Estimates, from a fitted model

# ML-estimated lattice constant c [Å]; ML-estimated volume per atom V₀ [Å^3]; ML-estimated Debye temperature θ_D [K]
manganese indium gallium sulfide MnInGaS4 (I-42m) = 10.63 23.1 265
P4/nmm LaWAsO = 9.27 18.84 278
P4/nmm LiMnPO = 8.78 12.73 423
copper iron manganese oxide CuFe0.99Mn0.01O2 (R-3m) = 18.17 11.36 425
lithium hexafluorostannate (P-31m) = 5.06 11.06 414
Eu-Yb compound EuYb4 (P6_3/mmc) = 7.63 42.1 116
P6_3/mmc Zr2Al0.54Sb0.46C = 17.32 17.24 475
P63 Pr3BiWO9 = 8.91 14.27 334